Properties predicted by machine learning for materials that may not exist (not first-principles results).

compound  symmetry  method  lowest Drude plasma frequency [eV]
C1 La1 Mo2 Ni2  #64  ML-DFT (r2SCAN)  2.19